Rough figures, taken from calculations and perturbed at random

At the approximate HSE06 hybrid DFT level, F on O's site next to N on O's site in β-Ga2O3 [C2/m] (remark: F_O–N_O(+4) may not be converged) shows a charge-state transition level (4+/2+) referenced to the VBM of 0 eV.
At the approximate HSE06 hybrid DFT level, Sn on Si's site next to Zr on Si's site in α-quartz SiO2 [P3221] shows a charge-state transition level (+/0) referenced to the VBM of 0.76 eV.
At the approximate HSE06 hybrid DFT level, N on O's site next to interstitial Li in monoclinic HfO2 [P21/c] (remark: N_O–Li_i(+5) may not be converged) shows a charge-state transition level (5+/3+) referenced to the VBM of 1.25 eV.
At the approximate HSE06 hybrid DFT level, the Mg–Y complex (Mg_Zr–Y_Zr) in monoclinic ZrO2 shows a charge-state transition level (0/−) referenced to the VBM of 0.48 eV.